Source of all values: a machine-learned model estimating the named method's output, not calculations or measurements. Some random noise has been added.

If ML-DFT-r2SCAN is used for Ni2Ge on Si(110) with interstitial ruthenium at the interface (remark: an idealized interface), the resulting dopant segregation energy (positive if the dopant prefers the semiconductor interior to every interface site) is about -2.7 eV.
The entry for a single zinc interstitial at the interface that SiGe3(001) forms with a-Ta0.8Zr0.2O2.4 (remark: an idealized interface; a learned potential made the glass) records the ML-DFT-r2SCAN dopant segregation energy (best interface site relative to the semiconductor interior, negative if the interface is preferred) as -2.54 eV.
In the ML-DFT-r2SCAN description of the gold interstitial at the interface between WB and Si(110) (remark: an idealized interface), the segregation energy (final minus initial energy as the dopant leaves the semiconductor interior for the best interface site) is -2.63 eV.
Note that the ML-DFT-r2SCAN segregation energy (best interface site versus semiconductor bulk, negative values favour pile-up) for beryllium occupying one Si site at the interface of Rh on Si(111) (remark: an idealized interface) is about -1.8 eV.
If you need the interface segregation energy for a single manganese interstitial at an interface site in the Lu3Si5/Ge(100) stack (remark: an idealized interface), ML-DFT-r2SCAN gives -3.6 eV.
The entry for arsenic on the Ge sublattice in the interfacial region of Mo8P5/Ge(100) (remark: an idealized interface) records the ML-DFT-r2SCAN segregation energy (minimum dopant energy over interface sites minus its energy within the semiconductor) as -0.7 eV.
The short answer is that the ML-DFT-r2SCAN bulk-to-interface segregation energy for one silver atom in an interstitial position at an interface site in the a-Nb2O5/Si(100) stack (remark: an idealized interface; a learned potential made the glass) is -1.96 eV.
The dopant segregation energy (best interface site relative to the semiconductor interior, negative if the interface is preferred) obtained with ML-DFT-r2SCAN for sulfur on the Si sublattice at the interface that SiGe(100) forms with alpha-FeSi2 (tetragonal) (remark: an idealized interface) is -2.2 eV.
The ML-DFT-r2SCAN functional places the interface segregation energy for interstitial chromium at the a-Ba0.8La0.2O1.1/Si(100) interface (remark: an idealized interface; a learned potential made the glass) at about -0.7 eV.
